Learned estimates of DFT results for possibly hypothetical materials (not simulated directly):

Al0.77Hf0.23O1.096N0.346 glass
functional: ML-r2SCAN with HSE06's shift
remark: a learned potential made the glass; this method failed a lab check
predicted E_Tauc: 4.5 eV

VWRhPt(101) surface (space group Pmmm, orthorhombic)
functional: ML-r²SCAN
work function: 4.5 eV